Task: estimate the ML-r²SCAN result for Sr6N2Se3 in R-3c.
Answer: static ε_r 14.9